Predictions of a model fitted to DFT for materials that may not exist.

Al0.1875Ga0.8125As/AlAs0.8125P0.1875 on InP(001) by ML-HSE06 + SOC (remark: this method failed a lab check) => E_v(Al₀.₁₈₇₅Ga₀.₈₁₂₅As) - E_v(AlAs₀.₈₁₂₅P₀.₁₈₇₅) 0.50 eV
InₓGa₁₋ₓP (x = 0.875)/ZnS heterojunction (substrate: InP(001)) by ML-HSE06 + SOC (remark: this method failed a lab check) => E_v(In₀.₈₇₅Ga₀.₁₂₅P) - E_v(ZnS) 0.55 eV
In₀.₆₂₅Al₀.₃₁₂₅Ga₀.₀₆₂₅P/GaₓAl₁₋ₓP (x = 0.25) heterojunction (substrate: GaAs(110)) by ML-HSE06 + SOC (remark: this method failed a lab check) => E_v(In₀.₆₂₅Al₀.₃₁₂₅Ga₀.₀₆₂₅P) - E_v(Ga₀.₂₅Al₀.₇₅P) 0.20 eV
Ge/HgₓZn₁₋ₓS (x = 0.375) heterojunction (substrate: GaAs(001)) by ML-HSE06 + SOC (remark: this method failed a lab check) => E_v(Ge) - E_v(Hg₀.₃₇₅Zn₀.₆₂₅S) 1.51 eV
Hg0.25Cd0.75S/Ge on InP(001) by ML-HSE06 + SOC (remark: this method failed a lab check) => E_v(Hg₀.₂₅Cd₀.₇₅S) - E_v(Ge) -1.64 eV
In0.75Ga0.25As/InAs0.125P0.875 on GaAs(001) by ML-HSE06 + SOC (remark: this method failed a lab check) => E_v(In₀.₇₅Ga₀.₂₅As) - E_v(InAs₀.₁₂₅P₀.₈₇₅) 0.46 eV
GaAs/Al₀.₁₂₅Ga₀.₈₇₅As₀.₆₂₅Sb₀.₃₇₅ heterojunction (substrate: Ge(001)) by ML-HSE06 + SOC (remark: this method failed a lab check) => E_v(GaAs) - E_v(Al₀.₁₂₅Ga₀.₈₇₅As₀.₆₂₅Sb₀.₃₇₅) -0.46 eV
Al0.5625Ga0.4375As/Zn0.3125Cd0.6875S on GaAs(001) by ML-HSE06 + SOC (remark: this method failed a lab check) => E_v(Al₀.₅₆₂₅Ga₀.₄₃₇₅As) - E_v(Zn₀.₃₁₂₅Cd₀.₆₈₇₅S) 1.23 eV
In0.1875Ga0.8125P0.8125Sb0.1875/In0.125Al0.0625Ga0.8125As on Si0.375Ge0.625(001) by ML-HSE06 + SOC (remark: this method failed a lab check) => E_v(In₀.₁₈₇₅Ga₀.₈₁₂₅P₀.₈₁₂₅Sb₀.₁₈₇₅) - E_v(In₀.₁₂₅Al₀.₀₆₂₅Ga₀.₈₁₂₅As) -0.06 eV
InₓAl₁₋ₓP (x = 0.1875)/GaAs₁₋ₓPₓ (x = 0.75) heterojunction (substrate: GaP(001)) by ML-HSE06 + SOC (remark: this method failed a lab check) => E_v(In₀.₁₈₇₅Al₀.₈₁₂₅P) - E_v(GaAs₀.₂₅P₀.₇₅) -0.58 eV
AlAs/Al₀.₆₂₅Ga₀.₃₇₅As₀.₈₁₂₅Sb₀.₁₈₇₅ heterojunction (substrate: GaAs(001)) by ML-HSE06 + SOC (remark: this method failed a lab check) => E_v(AlAs) - E_v(Al₀.₆₂₅Ga₀.₃₇₅As₀.₈₁₂₅Sb₀.₁₈₇₅) -0.60 eV
In₀.₁₂₅Ga₀.₈₇₅As₀.₆₈₇₅P₀.₃₁₂₅/In₀.₂₅Al₀.₇₅As₀.₇₅P₀.₂₅ heterojunction (substrate: AlAs₀.₆₈₇₅P₀.₃₁₂₅(001)) by ML-HSE06 + SOC (remark: this method failed a lab check) => E_v(In₀.₁₂₅Ga₀.₈₇₅As₀.₆₈₇₅P₀.₃₁₂₅) - E_v(In₀.₂₅Al₀.₇₅As₀.₇₅P₀.₂₅) 0.33 eV
In₀.₆₂₅Al₀.₂₅Ga₀.₁₂₅As/Ge heterojunction (substrate: GaSb(001)) by ML-HSE06 + SOC (remark: this method failed a lab check) => E_v(In₀.₆₂₅Al₀.₂₅Ga₀.₁₂₅As) - E_v(Ge) -0.75 eV
InₓAl₁₋ₓAs (x = 0.875)/In₀.₃₇₅Al₀.₄₃₇₅Ga₀.₁₈₇₅Sb heterojunction (substrate: AlAs₀.₈₇₅Sb₀.₁₂₅(001)) by ML-HSE06 + SOC (remark: this method failed a lab check) => E_v(In₀.₈₇₅Al₀.₁₂₅As) - E_v(In₀.₃₇₅Al₀.₄₃₇₅Ga₀.₁₈₇₅Sb) -0.83 eV
ZnSe/AlAs₁₋ₓPₓ (x = 0.875) heterojunction (substrate: In₀.₃₁₂₅Al₀.₆₈₇₅P(001)) by ML-HSE06 + SOC (remark: this method failed a lab check) => E_v(ZnSe) - E_v(AlAs₀.₁₂₅P₀.₈₇₅) -0.04 eV
AlₓGa₁₋ₓAs (x = 0.1875)/MgS₀.₁₂₅Se₀.₇₅Te₀.₁₂₅ heterojunction (substrate: InP(001)) by ML-HSE06 + SOC (remark: this method failed a lab check) => E_v(Al₀.₁₈₇₅Ga₀.₈₁₂₅As) - E_v(MgS₀.₁₂₅Se₀.₇₅Te₀.₁₂₅) 1.44 eV
Si₁₋ₓGeₓ (x = 0.8125)/Si₀.₂₅Ge₀.₇₁₈₇₅Sn₀.₀₃₁₂₅ heterojunction (substrate: GaAs(001)) by ML-HSE06 + SOC (remark: this method failed a lab check) => E_v(Si₀.₁₈₇₅Ge₀.₈₁₂₅) - E_v(Si₀.₂₅Ge₀.₇₁₈₇₅Sn₀.₀₃₁₂₅) 0.00 eV
In₀.₂₅Ga₀.₇₅As₀.₇₅Sb₀.₂₅/In₀.₆₂₅Ga₀.₃₇₅As₀.₄₃₇₅P₀.₅₆₂₅ heterojunction (substrate: InP(001)) by ML-HSE06 + SOC (remark: this method failed a lab check) => E_v(In₀.₂₅Ga₀.₇₅As₀.₇₅Sb₀.₂₅) - E_v(In₀.₆₂₅Ga₀.₃₇₅As₀.₄₃₇₅P₀.₅₆₂₅) 0.43 eV
In₀.₂₅Ga₀.₇₅As₀.₂₅P₀.₇₅/AlₓIn₁₋ₓAs (x = 0.875) heterojunction (substrate: GaAs(110)) by ML-HSE06 + SOC (remark: this method failed a lab check) => E_v(In₀.₂₅Ga₀.₇₅As₀.₂₅P₀.₇₅) - E_v(Al₀.₈₇₅In₀.₁₂₅As) 0.10 eV
CdₓMg₁₋ₓTe (x = 0.5625)/Hg₀.₃₇₅Cd₀.₆₂₅S₀.₂₅Te₀.₇₅ heterojunction (substrate: CdTe(001)) by ML-HSE06 + SOC (remark: this method failed a lab check) => E_v(Cd₀.₅₆₂₅Mg₀.₄₃₇₅Te) - E_v(Hg₀.₃₇₅Cd₀.₆₂₅S₀.₂₅Te₀.₇₅) -0.38 eV
In₀.₀₆₂₅Al₀.₈₁₂₅Ga₀.₁₂₅As₀.₃₁₂₅Sb₀.₆₈₇₅/AlₓGa₁₋ₓAs (x = 0.625) heterojunction (substrate: InP(001)) by ML-HSE06 + SOC (remark: this method failed a lab check) => E_v(In₀.₀₆₂₅Al₀.₈₁₂₅Ga₀.₁₂₅As₀.₃₁₂₅Sb₀.₆₈₇₅) - E_v(Al₀.₆₂₅Ga₀.₃₇₅As) 0.48 eV
GaSb/CdₓMg₁₋ₓS (x = 0.8125) heterojunction (substrate: In₀.₉₁₂₅Al₀.₀₈₇₅As(001)) by ML-HSE06 + SOC (remark: this method failed a lab check) => E_v(GaSb) - E_v(Cd₀.₈₁₂₅Mg₀.₁₈₇₅S) 2.00 eV
GaP/GaAs heterojunction (substrate: GaAs(110)) by ML-HSE06 + SOC (remark: this method failed a lab check) => E_v(GaP) - E_v(GaAs) -0.33 eV
GaAs₁₋ₓPₓ (x = 0.4375)/Ge heterojunction (substrate: AlAs₀.₃₇₅P₀.₆₂₅(001)) by ML-HSE06 + SOC (remark: this method failed a lab check) => E_v(GaAs₀.₅₆₂₅P₀.₄₃₇₅) - E_v(Ge) -0.89 eV
In₀.₃₇₅Al₀.₆₂₅As₀.₇₅P₀.₂₅/ZnS₁₋ₓSeₓ (x = 0.8125) heterojunction (substrate: GaAs(001)) by ML-HSE06 + SOC (remark: this method failed a lab check) => E_v(In₀.₃₇₅Al₀.₆₂₅As₀.₇₅P₀.₂₅) - E_v(ZnS₀.₁₈₇₅Se₀.₈₁₂₅) 0.71 eV
Si₁₋ₓGeₓ (x = 0.625)/Si₁₋ₓGeₓ (x = 0.03125) heterojunction (substrate: Si₀.₇₁₈₇₅Ge₀.₂₈₁₂₅(001)) by ML-HSE06 + SOC (remark: this method failed a lab check) => E_v(Si₀.₃₇₅Ge₀.₆₂₅) - E_v(Si₀.₉₆₈₇₅Ge₀.₀₃₁₂₅) 0.50 eV
Zn0.1875Cd0.8125Se/In0.75Ga0.25As on InP(001) by ML-HSE06 + SOC (remark: this method failed a lab check) => E_v(Zn₀.₁₈₇₅Cd₀.₈₁₂₅Se) - E_v(In₀.₇₅Ga₀.₂₅As) -0.80 eV
CdS/Al0.0625Ga0.9375As on GaAs(110) by ML-HSE06 + SOC (remark: this method failed a lab check) => E_v(CdS) - E_v(Al₀.₀₆₂₅Ga₀.₉₃₇₅As) -1.30 eV
InₓAl₁₋ₓP (x = 0.8125)/Al₀.₅₆₂₅Ga₀.₄₃₇₅As₀.₈₁₂₅Sb₀.₁₈₇₅ heterojunction (substrate: Ge(110)) by ML-HSE06 + SOC (remark: this method failed a lab check) => E_v(In₀.₈₁₂₅Al₀.₁₈₇₅P) - E_v(Al₀.₅₆₂₅Ga₀.₄₃₇₅As₀.₈₁₂₅Sb₀.₁₈₇₅) -0.47 eV
Hg₀.₆₂₅Zn₀.₃₇₅S₀.₈₁₂₅Te₀.₁₈₇₅/AlSb heterojunction (substrate: CdSe₀.₆₈₇₅Te₀.₃₁₂₅(110)) by ML-HSE06 + SOC (remark: this method failed a lab check) => E_v(Hg₀.₆₂₅Zn₀.₃₇₅S₀.₈₁₂₅Te₀.₁₈₇₅) - E_v(AlSb) -0.52 eV
ZnSe₁₋ₓTeₓ (x = 0.6875)/InₓGa₁₋ₓP (x = 0.5) heterojunction (substrate: In₀.₃₇₅Al₀.₆₂₅As(001)) by ML-HSE06 + SOC (remark: this method failed a lab check) => E_v(ZnSe₀.₃₁₂₅Te₀.₆₈₇₅) - E_v(In₀.₅Ga₀.₅P) 0.25 eV
MgS0.25Se0.75/In0.5625Al0.4375As0.75P0.25 on GaAs(001) by ML-HSE06 + SOC (remark: this method failed a lab check) => E_v(MgS₀.₂₅Se₀.₇₅) - E_v(In₀.₅₆₂₅Al₀.₄₃₇₅As₀.₇₅P₀.₂₅) -1.74 eV